Source of all values: a machine-learned model estimating the named method's output, not calculations or measurements. Some random noise has been added.

The value we adopt for the surrogate r2SCAN interfacial work of separation of the Ni(111)/Y₂SiO₅(1̄11) boundary decorated with 0.38 ML of Zr (remark: not checked against measurements) is 1.8 J m⁻².
In surrogate r2SCAN, the work of separation associated with the TiAl(101)/Ta₂C(011̄2) boundary decorated with 8.8 atoms of N per square nanometre (remark: not checked against measurements) is about 2.72 J m⁻².
Within surrogate r2SCAN+rVV10, the relaxed interfacial work of separation for Ir(111) deposited over a sheet density of 2.0e14 H atoms per cm² on GaN(101̄0) (remark: this method failed its lab check) comes to about 2.0 J m⁻².
For a layer of Ta(110) on a substrate of ZrN(001) with 12.4 atoms of H per square nanometre sandwiched between them (remark: not checked against measurements), the work of separation after relaxation at the surrogate r2SCAN level of theory is 1.4 J m⁻².
For the film-substrate work of separation (including relaxation, with the impurity remaining on the surface where it is more stable) for ScB₂(101̄1) covered first with an amount of O equivalent to 3/4 ML and then with Au(001) (remark: not checked against measurements), the surrogate r2SCAN value is about 0.5 J m⁻².
Q: What is the surrogate r2SCAN relaxed adhesion energy (work per area to split the interface, minimized over which surface keeps the impurity) for a film of Sn(100) on GaN(101̄0) with 9.6 atoms/nm² of F at the interface (remark: not checked against measurements)? A: 1.43 J m⁻².
For a film of Cu(111) on Li₂SiO₃(100) with 1/2 ML of B at the interface (remark: this method failed a lab check: a work of adhesion's change between two substrates), the relaxed separation work (lower of the values for leaving the impurity on the film or on the substrate) expected from surrogate r2SCAN+rVV10 is 0.8 J m⁻².
If surrogate r2SCAN is used for the TiN(001)/quartz-type SiO₂(0001) stack with Cl at a coverage of 0.29 ML between the layers (remark: not checked against measurements), the resulting relaxed work of adhesion is about 0.1 J m⁻².
If you need the film-substrate work of separation (including relaxation, with the impurity remaining on the surface where it is more stable) for a film of Sn(100) on MoB₂(101̄4) with F at 8.6 atoms per nm² at the interface (remark: this method has passed no lab check, and failed one on pairs that react), surrogate r2SCAN+rVV10 gives 0.7 J m⁻².
The predicted relaxed adhesion energy (work per area to split the interface, minimized over which surface keeps the impurity) for the CuAu(101)/V₂C(110) junction incorporating S impurities at 5.5e14 cm⁻² (remark: not checked against measurements), using surrogate r2SCAN, is 0.2 J m⁻².
Checked the surrogate r2SCAN relaxed separation work for Pd(001) bonded to VB(101) with O at 2/3 monolayer coverage in between (remark: not checked against measurements) and got 0.3 J m⁻².
For Au(111) deposited over H at a coverage of 1 ML on Ta-terminated Ta₂N(101̄1) (remark: not checked against measurements), the surrogate r2SCAN work of separation is about 0.82 J m⁻².
Note on the Ta(110)/baddeleyite-type HfO₂(1̄11) junction incorporating B impurities at 8.0e14 cm⁻² (remark: not checked against measurements): relaxed separation energy per unit area with surrogate r2SCAN is about 1.1 J m⁻².
For Pb(111) in contact with NaCl(110) across an interface containing 3.7 B atoms per square nanometre (remark: this method failed a lab check: a work of adhesion's change between two substrates), the surrogate r2SCAN+rVV10 relaxed film-substrate work of separation is 0.2 J m⁻².
